Estimates, from a fitted model

Columns: ML-estimated shear wave velocity [km/s]; ML-estimated volume per atom [Å³]
KFe1.98Ni0.02As2 (I4/mmm) = 2.11 20
Eu7Ni3 (P63mc) = 1.39 32
CuPt2Se4 = 1.77 19.9
molybdenum monocarbide = 5.1 10.3
Mn0.3Rh0.7 = 3.05 13.9
TaNiTe2 = 1.57 22
CsSc4Al2F19 = 3.59 14.4
La4Zn5Ge6 = 2.67 22
Sn2BS = 2.29 21
Na3SnBr5 = 1.50 30
Fe1.788Cu1.192O4 = 3.39 10.5
CaCoSb = 2.57 22
Ge2Dy2NiFe = 2.67 18.1
Ni2SnTe2 = 1.79 21
NbTe1.6O0.4 = 1.90 24
ZrZnNi2SbP = 2.81 16.3
ZnTiFe2Sb2 = 2.64 17.5
BaGd2CuSb3 = 2.12 30
CuBiPO = 1.77 18.0
Lu3AuO6 = 2.67 13.0
Co4SiC4 = 3.98 9.2
Eu0.01Ba0.99 = 1.26 63
Zr2BSe0.15S0.85 = 3.87 16.3
CsMgCd5Si2As7 = 2.10 25